# Neural-network predictions for possibly hypothetical materials

According to ML-r²SCAN, Ce2Mg20Ni3 in P4/mmm has a formation energy of -0.1 eV per atom.